Machine-learning estimates for possibly hypothetical materials:

Compound & Method & Remark & Density [g/cc] \\
\hline
a-Se57Te25In12Sn6 & ML-r2SCAN+rVV10 & a learned potential made the glass & 5.24 \\
a-Te44Ta37Se19 & ML-r2SCAN+rVV10 & a learned potential made the glass & 8.24 \\
amorphous Co45Ir22P20Ta13 alloy & ML-r2SCAN & a learned potential made the glass & 12.70 \\
a-Ge51S41Sb8 & ML-r2SCAN+rVV10 & a learned potential made the glass & 4.10 \\
amorphous Zn48Ga28Si17S7 oxide & ML-r2SCAN+rVV10 & a learned potential made the glass & 4.52 \\
amorphous Si59Al20B14Na7 oxide & ML-r2SCAN+rVV10 & a learned potential made the glass & 2.26 \\
a-Zr57S36Sn7 & ML-r2SCAN+rVV10 & a learned potential made the glass & 5.91 \\
a-B0.71Si0.29O1.18N0.31 & ML-r2SCAN+rVV10 & a learned potential made the glass & 2.05 \\
amorphous Ge45Ba38Si17 oxide & ML-r2SCAN+rVV10 & a learned potential made the glass & 4.54 \\
a-SiO2-B2O3-BaO (molar ratio 61.6:25.8:12.6) & ML-r2SCAN+rVV10 & a learned potential made the glass & 2.55 \\
a-Ge49Se26As25 & ML-r2SCAN+rVV10 & a learned potential made the glass & 4.93 \\
a-La0.51Zr0.49O0.71N0.69 & ML-r2SCAN+rVV10 & a learned potential made the glass & 5.83 \\
amorphous Fe63B31Y6 alloy & ML-r2SCAN & a learned potential made the glass & 6.72 \\
a-Nb2O5-SrO (molar ratio 85.2:14.8) & ML-r2SCAN+rVV10 & a learned potential made the glass & 4.25 \\
amorphous Ti70Mo24Si4W2 & ML-r2SCAN & a learned potential made the glass & 6.16 \\
amorphous Hf52Ta24Si14Zr10 oxide & ML-r2SCAN+rVV10 & a learned potential made the glass & 7.63 \\
amorphous Fe76Zr14P10 alloy & ML-r2SCAN & a learned potential made the glass & 7.22 \\
amorphous Al45Y32La23 oxynitride with 50% N & ML-r2SCAN+rVV10 & a learned potential made the glass & 4.72 \\
a-ZrO2-Al2O3 (molar ratio 98:2) & ML-r2SCAN+rVV10 & a learned potential made the glass & 5.45 \\
amorphous Zr45Si29Al26 oxynitride with 50% N & ML-r2SCAN+rVV10 & a learned potential made the glass & 4.32 \\
a-Te72Ge15Se8Sb5 & ML-r2SCAN+rVV10 & a learned potential made the glass & 5.45 \\
a-SiO2-Nb2O5 (molar ratio 94.7:5.3) & ML-r2SCAN+rVV10 & a learned potential made the glass & 2.41 \\
amorphous Sn47Ga33Si20 oxide & ML-r2SCAN+rVV10 & a learned potential made the glass & 5.31 \\
amorphous Fe77Zr19Si4 alloy & ML-r2SCAN & a learned potential made the glass & 7.33 \\